Estimates for ideal, clean interfaces

formula, method, remark, ideal work of separation [J m⁻²]
film of tetragonal TiSb2 (110) on cubic La (111), estimated r²SCAN+rVV10, -, 2.34
Y(0001) on Ta3N5(110) (pseudobrookite structure), estimated r²SCAN+rVV10, this method failed its lab check, 2.65
film of cubic Sc3InN (110) on cubic CoSi (100), estimated r²SCAN+rVV10, -, 2.81
film of orthorhombic LaRh (001) on cubic ZrIr3 (111), estimated r²SCAN+rVV10, -, 3.12
film of L10 MnPt (001) on α-Pt2Si (100), estimated r²SCAN+rVV10, -, 3.65
film of L12 Ni3Si (111) on tetragonal AgLaOS (001), estimated r²SCAN+rVV10, this method failed a lab check: work of separation, 1.68
film of rhombohedral YOF (0001) on hexagonal ScAl3C3 (0001), estimated r²SCAN+rVV10, -, 1.11
film of cubic Si (100) on tetragonal ZnGeAs2 (100), estimated r²SCAN+rVV10, -, 1.65